MgF2 (Fm-3m), interstitial F; ML-HSE (remark: further charges may be stable); trap level Et − Ev (−/0): 2.6 eV
Ag2In2SSe3 (C2), N at the Se position; ML-HSE (remark: further charges may be stable); trap level Et − Ev (−/0): 0.3 eV
K2MnSiTe2Se2 (C2), vacant K site; ML-HSE (remark: further charges may be stable); trap level Et − Ev (−/0): 0.3 eV
Sr2RhTaO6 (I4/m), V on Rh's site; ML-HSE (remark: further charges may be stable); trap level Et − Ev (−/0): 2.6 eV
CaMg3Zn2P4 (calcium magnesium zinc phosphide) (R-3), Li at the Mg position; ML-HSE (remark: further charges may be stable); trap level Et − Ev (−/0): 0.0 eV
Sr2TiS3F2 (P4/nmm), S-on-F antisite; ML-HSE (remark: further charges may be stable); trap level Et − Ev (−/0): 0.7 eV
YKTe2 (yttrium potassium telluride) (P-42_1m), Te interstitial; ML-HSE (remark: further charges may be stable); trap level Et − Ev (−/0): 1.6 eV
NbRuSb (niobium ruthenium antimonide) (F-43m), Ge at the Sb position; ML-HSE (remark: further charges may be stable); trap level Et − Ev (−/0): 0.0 eV